ML-DFT (r2SCAN) gives Si3Ge4F2 in Pnma a predicted E_gap of 0.91 eV.